# ML estimates for real and hypothetical materials

tetragonal HfTiO₄ (space group I4₁/a), Cr(Ti) center by ML-r²SCAN with HSE06 band edges (remark: further charges may be stable) => transition level ε(0/1+) measured from the VBM 2.02 eV
amorphous Si56Ba31Zr13 oxynitride with 12% N by ML-r²SCAN (remark: a learned potential made the glass) => static relative permittivity εr 10.4
orthorhombic YMg₅Au₂ (space group Immm) by ML-r²SCAN => modulus of rigidity 24.4 GPa
tetragonal Sc₄MgAg₅ (space group P4/mmm) by ML-r²SCAN => modulus of rigidity 32.7 GPa
Ga₀.₃₁₂₅Al₀.₆₈₇₅N/In₀.₁₈₇₅Al₀.₅Ga₀.₃₁₂₅N on GaN(101̄0) by ML-HSE06 with spin–orbit coupling (remark: this method failed a lab check) => valence band offset of the first layer with respect to the second layer -0.23 eV
BeCdSi2P4 (space group I-4), Mg on Cd's site, in the growth that favours it most by ML-r²SCAN with HSE06 band edges (remark: further charges may be stable) => defect formation enthalpy with the Fermi energy at midgap 0.03 eV
tetragonal Y₂Mg₃Ga₃Ni (space group I4/mmm) by ML-r²SCAN => formation energy per atom -0.45 eV per atom
LiSi4Ag7P8 (space group I-42d) by ML-HSE06 => optical dielectric constant 10.6